# Values estimated by a neural network for possibly hypothetical materials

Calculations on Se_i diffusion in NiIr2Se4 (space group Fd-3m, No. 227) (path: the easiest) with ML-r2SCAN on a learned potential's paths yield a diffusion barrier of 0.49 eV.

With ML-r2SCAN+rVV10, averaged at 300 K, we obtain for BaV10Cr6O33 (space group P212121, No. 19) an average hole effective mass of 15.5 m₀.

Calculations on a neutral Bi vacancy defect (v_Bi) in BiPS (space group P21/c, No. 14) (Bi-rich conditions) with ML-r2SCAN yield a formation energy E_f of 1.39 eV.

Calculations on SrNiOTe (space group P63mc, No. 186) with ML-r2SCAN yield an effective mass of holes of 0.94 m₀.

Calculations on the (001) surface of Ca4Sb2O (space group I4/mmm) with ML-r2SCAN+rVV10 yield a γ_surf of 0.59 J m⁻².

Calculations on Ca5TiN4Br2 (space group Amm2, No. 38) with ML-r2SCAN yield an effective mass of holes of 3.9 m₀.

Calculations on Au at the Al position (Au_Al) in Ra3Al2P4 (space group C2/c, No. 15) with ML-DD-RSH-CAM (remark: further charges may be stable) yield a (1+/0) donor level above the valence band of 0.40 eV.

Calculations on a (100)-oriented surface of Ca3InAs3 (space group Pnma, No. 62) with ML-r2SCAN+rVV10 yield an ionization potential (IP) of 3.47 eV.

With ML-r2SCAN, we obtain for a Cu2Sb/O-terminated diamond(111) Schottky junction a specific interface energy γi of -2.02 J m⁻².

With ML-r2SCAN, we obtain for a (11-21)-oriented surface of LaCoNiRh3 (space group P-6m2, No. 187) a γ_surf of 1.89 J m⁻².

Calculations on TaSb2(20-1) (C2/m) on top of Bi2GeTe4(0001) (R-3m) with ML-r2SCAN+rVV10 (remark: this method failed a lab check) yield an interface separation energy of 0.36 J m⁻².

With ML-r2SCAN+rVV10 with HSE06 band edges, we obtain for single-layer WS2 in contact with NiSi2(110) (remark: this method failed a lab check) an electron barrier height of 1.01 eV.

Calculations on Al2O3 covered by Sc3W with ML-r2SCAN (remark: a learned potential made the glass; this method failed a lab check) yield an effective work function (EWF) of 3.42 eV.

With ML-r2SCAN, we obtain for an amorphous SiO2–HfO2 dielectric stack incorporating a layer of In–Sc–O with cation fractions of 75% In and 25% Sc (remark: a learned potential made the glass; this method failed a lab check; the HfO2 is largely crystalline) a Vth shift of -0.135 V.

Calculations on LiMgInAu (space group Ima2, No. 46) with ML-r2SCAN yield a formation enthalpy of -0.47 eV atom⁻¹.

Calculations on a neutral W vacancy in La2Y3W5Se9S6 (space group R-3) (W-rich) with ML-r2SCAN yield a formation energy E_f of 2.07 eV.

With ML-r2SCAN, we obtain for a (20-1)-oriented surface of CsSm5S8 (space group C2/m, No. 12) a γ_surf of 0.40 J m⁻².

Calculations on Ca2Zn2InCu (space group R3m, No. 160) with ML-r2SCAN yield an estimated bandgap energy of 0.00 eV.

With ML-r2SCAN, we obtain for HoZnIn (space group P63/mmc, No. 194) a shear modulus of elasticity of 51 GPa.

Calculations on a-Al2O3-ZnO-Nb2O5 (molar ratio 35.1:50.7:14.2) with ML-r2SCAN+rVV10 (remark: a learned potential made the glass) yield a mass density of 4.28 g/cc.

Calculations on a (101)-oriented surface of niobium(IV) diphosphate (space group Pca21, No. 29) with ML-r2SCAN yield an ionization potential (IP) of 5.77 eV.

Calculations on Sn(100) (I41/amd) on top of InSb(110) (F-43m) with ML-r2SCAN+rVV10 (remark: this method failed a lab check) yield an interface separation energy of 0.65 J m⁻².

Calculations on SrBa2RhO6 (space group P21/c, No. 14) with ML-r2SCAN yield a me* of 1.71 m₀.

Calculations on Al at the Hf position (Al_Hf) in Ba3HfF10 (space group Cmcm, No. 63) with ML-HSE06 (remark: further charges may be stable) yield a (0/1-) acceptor level above the valence band of 2.24 eV.

With ML-r2SCAN, we obtain for a LuSi/Ga2AsSb(110) Schottky junction a specific interface energy γi of 0.11 J m⁻².

With ML-r2SCAN, we obtain for a (031)-oriented surface of MgBeTe2 (space group Pmc21, No. 26) an ionization potential (IP) of 5.79 eV.

Calculations on LaLu3ZrO9 (space group P31m, No. 157) with ML-r2SCAN0 (remark: without LO-TO splitting) yield a maximum zone-center phonon frequency (no LO-TO splitting) of 816 cm^-1.

Calculations on the BiPSe4 bilayer with ML-r2SCAN+rVV10 (remark: this method failed a lab check) yield a separation work of 0.250 J m⁻².

Calculations on TaNb6Ga (space group Pm-3, No. 200) with ML-r2SCAN yield a shear modulus of elasticity of 73 GPa.

With ML-r2SCAN, we obtain for a-Bi2O3-PbO (molar ratio 60:40) (remark: a learned potential made the glass) a static relative permittivity of 22.7.

With ML-r2SCAN+rVV10, we obtain for a-C0.81H0.19 (density 2.259 g/cm³) (remark: a learned potential made the glass) an elastic modulus (E) of 273 GPa.

With an ML model of a dielectric-dependent hybrid + spin-orbit coupling, we obtain for YInO3/SrSnO3 on Ba0.5Pb0.5Hf0.75Sn0.25O3(001) (remark: this method failed a lab check) a CBO (SrSnO3 − YInO3) of -1.33 eV.